We used a machine-learned model to estimate what the named method would give for every value below; these are not calculations or measurements. Some random noise has been added.

We report the ML-r2SCAN impurity-modified work of separation for the Nb(110)-on-Zr-ended CaZrO3(010) (orthorhombic perovskite structure) interface carrying P at a coverage of 0.62 ML (remark: not checked against measurements) as 0.69 J/m2.
Our ML-r2SCAN+rVV10 estimate of the relaxed adhesion energy (work per area to split the interface, minimized over which surface keeps the impurity) for PdSi(011) (MnP structure) covered first with 3.2 atoms of B per square nanometre and then with Re(0001) (remark: this method has passed no lab check, and failed one on pairs that react) is 3.5 J/m2.
What does ML-r2SCAN+rVV10 give for the work of adhesion (energy per area to part the interface into relaxed surfaces, leaving the impurity where the energy is lower) of a layer of Mo(110) on a substrate of Hf-ended orthorhombic perovskite-type SrHfO3(101) with C impurities at 3.0e14 cm⁻² sandwiched between them (remark: this method failed a lab check: a work of adhesion's change between two substrates)? about 1.8 J/m².
This section concerns an overlayer of Ag(111) on TiSi2(111) (C49 structure) with O impurities at 1.2e15 cm⁻² at the buried interface (remark: not checked against measurements), whose work of separation (relaxed separated slabs minus the joined interface, per unit area, with the impurity on its preferred side) in ML-r2SCAN is 0.4 J/m².
